Machine-learning estimates, not calculations

formula & symmetry & case & functional & migration barrier [eV] \\
\hline
yttrium fluoride & Pnma & migration of the Au interstitial, orthorhombic, q = +3 & surrogate HSE06 hybrid DFT & 2.01 \\
lithium tantalate & R3c & migration of the Au interstitial, rhombohedral, q = -1 & surrogate r2SCAN meta-GGA & 0.96 \\
cobalt disilicide & Fm-3m & Y–vacancy pair moving on the Si sublattice, fluorite-type & ML-r2SCAN meta-GGA & 2.4 \\
silicon carbide & F-43m & migration of the Ni interstitial, 3C, q = +1 & ML-estimated r2SCAN meta-GGA & 1.85 \\
ZnS & F-43m & N migration by the vacancy mechanism, zinc-blende, on S's site, paired with a vacancy of S, charge +1 & surrogate HSE06 hybrid DFT & 1.99 \\
hafnium oxide & Pca21 & migration of the Ni interstitial, polar orthorhombic, q = +3 & ML-r2SCAN meta-GGA & 2.8 \\
gallium oxide & C2/m & I–vacancy pair moving on the O sublattice, β-phase, q = +3 & ML-estimated r2SCAN meta-GGA & 2.51 \\
aluminum arsenide & F-43m & migration of the He interstitial, zinc-blende, q = +2 & surrogate r2SCAN meta-GGA & 0.98 \\
molybdenum disulfide & P63/mmc & migration of the Ni interstitial, bulk 2H, q = +2 & surrogate r2SCAN meta-GGA & 1.11 \\
strontium titanate & I4/mcm & migration of the As interstitial, tetragonal, q = +3 & estimated r2SCAN meta-GGA & 1.73 \\
zinc selenide & F-43m & migration of the Ge interstitial, zinc-blende, q = 0 & ML-r2SCAN meta-GGA & 0.66 \\
Si & Fd-3m & vanadium migration by the vacancy mechanism, diamond-cubic, on Si's site, paired with a vacancy of Si, charge +2 & surrogate r2SCAN meta-GGA & 1.78 \\
Si2N2O & Cmc21 & Ag migration by the interstitial mechanism, orthorhombic, charge -1 & estimated HSE06 hybrid DFT & 0.57 \\
magnesium oxide & Fm-3m & migration of the Na interstitial, rock-salt, q = +1 & surrogate r2SCAN meta-GGA & 1.02 \\
InGaAs2 & P-4m2 & migration of the Hf interstitial, ordered zinc-blende, q = +2 & ML-predicted r2SCAN meta-GGA & 1.24 \\
TiC & Fm-3m & Au migration by the vacancy mechanism, rock-salt, on Ti's site, paired with a vacancy of Ti & ML-r2SCAN meta-GGA & 4.92 \\